ML-r2SCAN+rVV10 and r2SCAN predicts that Mg4As2Se5O14 in P21/c has a total IR intensity of 14165 km/mol.

ML-r2SCAN gives trigonal Ti2Pd3Mg2 in P3m1 a real part ε_1 of the complex permittivity for 633 nm light of -3.4.